compound, symmetry, functional, result
Sr2Gd(CO3)2F3, Pbcn, ML-hybrid DFT (HSE06), estimated bandgap energy 7.3 eV
monoclinic Mo₂S, P2₁/m, ML-DFT (r2SCAN), incompressibility 174 GPa